ML-r²SCAN+rVV10 with HSE06 band edges predicts that the Ir(100)–ML α-In$_2$Se$_3$ (tetrahedral In down) interface (remark: this method failed a lab check) has an electron barrier of 0.12 eV.
ML-r²SCAN+rVV10 gives a Pd(001)/PbO(001) stack (remark: this method failed a lab check) a work of separation of 1.35 J/m².
an ML model of a learned potential gives amorphous Si$_{0.37}$Al$_{0.35}$Y$_{0.28}$O$_{0.878}$N$_{0.538}$ a density of 3.66 g/cm³.
ML-r²SCAN+rVV10 gives BaB$_2$H$_{32}$C$_{24}$N$_{14}$Cl$_7$ (space group C2/c) an energy of formation of -0.32 eV/atom.